Surrogate-model predictions for real and hypothetical materials.

[ML-r²SCAN] Y2AgIrB2N2 (P1): reflectance (550 nm) = 35.5 %
[ML-r²SCAN] Au6Mg8Li (No. 148): reflectance (550 nm) = 65.2 %
[ML-r²SCAN] FrPdNb2Se4 (P-3m1): reflectance (550 nm) = 34.5 %
[ML-r²SCAN] Cu8CaAs4 (No. 87): reflectance (550 nm) = 46.0 %
[ML-r2SCAN+rVV10] Y6NiTe14Mo6 (No. 12): reflectance (550 nm) = 40.4 %
[ML-r²SCAN] Te2PtZn3Ta4 (No. 115): reflectance (550 nm) = 48.6 %
[ML-r²SCAN] PtInSrS (No. 140): reflectance (550 nm) = 35.4 %
[ML-r²SCAN] Rh16Bi4InLa (No. 21): reflectance (550 nm) = 63.2 %
[ML-r²SCAN] SNiSi3 (No. 107): reflectance (550 nm) = 48.8 %
[ML-r²SCAN] HoMo3Cu (Cmmm): reflectance (550 nm) = 60.1 %
[ML-r2SCAN+rVV10] Ca6Zr4Sc20Sb6S25 (R3m): reflectance (550 nm) = 27.5 %
[ML-r²SCAN] Sc2TiBi2AsPd11 (No. 107): reflectance (550 nm) = 58.4 %
[ML-r2SCAN+rVV10] SbTe3 (No. 63): reflectance (550 nm) = 88.0 %
[ML-r²SCAN] CuSc3Ca (No. 65): reflectance (550 nm) = 54.3 %
[ML-r²SCAN] Ti2Mn5As (Pbam): reflectance (550 nm) = 53.6 %
[ML-r²SCAN] Pd8Zn2AlMgHo (No. 115): reflectance (550 nm) = 56.8 %
[ML-r²SCAN] Ga3FeY2Ge4 (No. 123): reflectance (550 nm) = 60.5 %
[ML-r2SCAN+U] Mn6TaO12 (R-3): reflectance (550 nm) = 16.3 %
[ML-r²SCAN] H4CuIn3 (No. 25): reflectance (550 nm) = 63.0 %
[ML-r²SCAN] Sc3AgAu2 (P4/mmm): reflectance (550 nm) = 30.7 %
[ML-r2SCAN+rVV10] Sc2CaSbAs (No. 11): reflectance (550 nm) = 33.0 %
[ML-r²SCAN] GaSc2Si (No. 38): reflectance (550 nm) = 44.6 %
[ML-r²SCAN] Ac4N (No. 221): reflectance (550 nm) = 62.1 %
[ML-r²SCAN] Au8Pd9Mg3La3Ba (No. 13): reflectance (550 nm) = 50.5 %